Machine-learning estimates for real and hypothetical materials (not calculations):

Q: What does ML-r²SCAN+U and HSE06 give for BaF6Mn (R-3, No. 148)?
A: The high-frequency dielectric constant ε∞ is 2.6.

Q: What does ML-r2SCAN meta-GGA give for Mg2TiO4 (Fd-3m)?
A: The high-frequency dielectric constant ε∞ (r2SCAN) is 3.5.

Task: estimate the ML-r2SCAN meta-GGA result for C2H2KN5O2 (P21/c, No. 14).
Answer: high-frequency dielectric constant ε∞ 2.5

Task: estimate the ML-r2SCAN meta-GGA result for CsO8ScW2 (Cmc21, No. 36).
Answer: high-frequency dielectric constant ε∞ (r2SCAN) 3.6

Q: What does ML-HSE06 hybrid DFT give for CaHfN2 (R-3m, No. 166)?
A: The high-frequency dielectric constant ε∞ is 7.2.

Q: What does ML-r2SCAN meta-GGA give for Ba3Nb4O15Ru (P4/mbm, No. 127)?
A: The high-frequency dielectric constant ε∞ (r2SCAN) is 6.5.

Q: What does ML-r2SCAN meta-GGA give for F3Sm (P6/mmm, No. 191)?
A: The high-frequency dielectric constant ε∞ is 2.5.

Task: estimate the ML-HSE06 hybrid DFT result for Co2In2O7 (I41/amd, No. 141).
Answer: high-frequency dielectric constant ε∞ 8

Q: What does ML-r2SCAN meta-GGA give for Be2MgTe3 (Imm2, No. 44)?
A: The high-frequency dielectric constant ε∞ (r2SCAN) is 6.3.

Task: estimate the ML-r2SCAN meta-GGA result for Al2P2Rb2S9 (Pmn21, No. 31).
Answer: high-frequency dielectric constant ε∞ (r2SCAN) 3.7

Q: What does ML-r2SCAN meta-GGA give for Ca5NbGaO10 (I41/amd)?
A: The high-frequency dielectric constant ε∞ is 3.9.

Task: estimate the ML-HSE06 hybrid DFT result for CaIn2Sb2SnTe8 (Pnma, No. 62).
Answer: high-frequency dielectric constant ε∞ 15